Machine-learning estimates, not calculations

compound, theory, remark, work of separation [J/m²]
cubic Fe₃O₄(100)/cubic Pt(111) stack, surrogate r²SCAN+rVV10, -, 2.8
cubic VN(100)/rhombohedral HgIn(10-14) stack, surrogate r²SCAN+rVV10, -, 1
cubic Rh(100)/hexagonal K₃Bi(10-10) stack, surrogate r²SCAN+rVV10, this method failed a lab check: work of separation, 1.5
W(100) (Im-3m)/orthorhombic Pb₂OClF(010) stack, surrogate r²SCAN+rVV10, this method failed a lab check: work of separation, 1
C2/m NbSb2(20-1) on I41/amd ZrSiO4(100), surrogate r²SCAN+rVV10, this method failed a lab check: work of separation, 0.5
cubic VTc(111)/tetragonal Hf₃Te₂(001) stack, surrogate r²SCAN+rVV10, -, 2
orthorhombic NiB(010)/tetragonal ZnGa₂Te₄(001) stack, surrogate r²SCAN+rVV10, this method failed a lab check: work of separation, 1.3
P63/mmc CuS(0001) on Pm-3n V3Si(111), surrogate r²SCAN+rVV10, -, 4.3
tetragonal Zr₂Si(101)/hexagonal WSe₂(0001) stack, surrogate r²SCAN+rVV10, this method failed a lab check: work of separation, 0.9
cubic HfRu(111)/cubic V₃Sb(111) stack, surrogate r²SCAN+rVV10, -, 4.6
R-3c Ga2O3(10-11) on R-3c Al2O3(01-12), surrogate r²SCAN+rVV10, -, 1.9
orthorhombic V₂C(111)/cubic CdO(100) stack, surrogate r²SCAN+rVV10, this method failed a lab check: work of separation, 2.9
Cmcm Ta3N5(001) on R-3c InF3(01-12), surrogate r²SCAN+rVV10, -, 1.1
orthorhombic NbB(111)/tetragonal BaAu₂O₄(112) stack, surrogate r²SCAN+rVV10, this method failed a lab check: work of separation, 4.2
I4/mcm W5Si3(101) on P63/mmc Ru(10-11), surrogate r²SCAN+rVV10, -, 5.4
tetragonal CaCrO₄(100)/rhombohedral Tl₂O(0001) stack, surrogate r²SCAN+rVV10, -, 0.3
trigonal Pr₂O₃(0001)/cubic CaO(100) stack, surrogate r²SCAN+rVV10, -, 1
trigonal SnS₂(0001)/cubic C(111) stack, surrogate r²SCAN+rVV10, -, 1.4
cubic VH₂(111)/hexagonal MgTe(10-10) stack, surrogate r²SCAN+rVV10, this method failed a lab check: work of separation, 0.5
cubic CdS(100)/rhombohedral Ba₂NF(10-14) stack, surrogate r²SCAN+rVV10, -, 1.2
hexagonal Nb₃S₄(10-10)/cubic ZnTe(110) stack, surrogate r²SCAN+rVV10, this method failed a lab check: work of separation, 0.8
Pm-3m NbIr3(110) on I4/mmm HfH2(112), surrogate r²SCAN+rVV10, -, 4.1
cubic ScSb(100)/tetragonal Ti₄O₅(100) stack, surrogate r²SCAN+rVV10, -, 1.5
I4/mcm CsN3(100) on Fm-3m CaF2(111), surrogate r²SCAN+rVV10, -, 0.3
hexagonal Nb₃S₄(10-10)/cubic RuSi(110) stack, surrogate r²SCAN+rVV10, this method failed a lab check: work of separation, 2
cubic YZn(110)/orthorhombic SrCO₃(101) stack, surrogate r²SCAN+rVV10, this method failed a lab check: work of separation, 1
TiSi₂(001) (Fddd)/cubic FeRh(111) stack, surrogate r²SCAN+rVV10, -, 3.6
cubic NiMnSb(110)/orthorhombic YCuS₂(100) stack, surrogate r²SCAN+rVV10, this method failed a lab check: work of separation, 0.8
Ir(001) on VC(110) (rock salt structure), surrogate r²SCAN+rVV10, "this method has passed no lab check, and failed one on pairs that react", 5.5
hexagonal Mg(0001)/hexagonal LiPd(0001) stack, surrogate r²SCAN+rVV10, -, 2.7
C2/c Cu6Sn5(100) on R-3m KNdTe2(10-14), surrogate r²SCAN+rVV10, this method failed a lab check: work of separation, 0.7
cubic YN(100)/cubic NaBr(110) stack, surrogate r²SCAN+rVV10, -, 0.4